1. As2 Ga1 Na1 Rb2 (Ibam, No. 72): an ML model of an optimally tuned hybrid with spin-orbit coupling estimated band-gap energy 1.9 eV
2. I impurity in Ta at T = 500 K: ML-r²SCAN Gibbs energy of GB segregation -1.3 eV
3. Ag1 Mg2 Te1 (Cmcm, No. 63): ML-r²SCAN electron-phonon resistivity at 300 K 28 μΩ-cm
4. orthorhombic BaTiO₃(010) on top of cubic SrF₂(110): ML-r2SCAN+rVV10 with HSE06 band edges hole barrier from BaTiO₃ into SrF₂ 3.1 eV
5. ordered Sr₀.₈Ca₀.₂O (P6₃/m, No. 176): ML-r²SCAN estimated band-gap energy 3.8 eV
6. polar orthorhombic hafnia-structured HfO₂(210)/Tl(0001) interface: ML-r2SCAN+rVV10 (remark: this method failed a lab check) work of interfacial separation per unit area 0.7 J/m^2
7. GeSbSe (Pnna), Sb vacancy: ML-HSE06 (remark: further charges may be stable) (0/1+) defect level above the top of the valence band 0.6 eV
8. amorphous Y₂O₃-doped SiO₂ (2 mol% Y₂O₃): ML-r²SCAN (remark: a learned potential made the glass) per-atom formation energy -2.9 eV per atom
9. amorphous Al₂O₃/La₂O₃-doped GeO₂ (2.1 mol% Al₂O₃ and 1 mol% La₂O₃): ML-r2SCAN with HSE06's shift (remark: a learned potential made the glass; this method failed a lab check) estimated Tauc bandgap Eg 4.8 eV
10. Ba5 Cl5 Pb1 Rb2 Sb3 (P1̄, No. 2): ML-HSE06 estimated band-gap energy 1.2 eV
11. YF₃(010)/TiAl(101) interface: ML-r2SCAN+rVV10 with HSE06 band edges n-type SBH 3.1 eV
12. Mg2 Se1 Te2 Zn1(001) (Cmc2₁, No. 36): ML-r2SCAN+rVV10 surface energy σ 0.5 J/m^2
13. Co21Ga2B6 (Fm-3m): ML-r²SCAN electron-phonon resistivity at 300 K 64 μΩ-cm
14. Ag6 O8 S1 Si1 (I4₁/amd, No. 141), point defect Ge_Si: an ML model of the study of a defect (r2SCAN, against HSE06's band edges) (remark: further charges may be stable) ΔEf of the defect at midgap under optimal growth conditions for its formation 0.2 eV
15. film of fcc Au(110) on cubic NaCl(110), fit 3: ML-r2SCAN+rVV10 with HSE06 band edges (remark: this method failed a lab check) n-type SBH 3.1 eV
16. amorphous SiO₂–HfO₂ dielectric stack incorporating a layer of Ge–Sc–O with cation fractions of 50% Ge and 50% Sc: ML-r²SCAN (remark: a learned potential made the glass; this method failed a lab check; the HfO2 is largely crystalline) threshold voltage shift ΔVth -0.09 V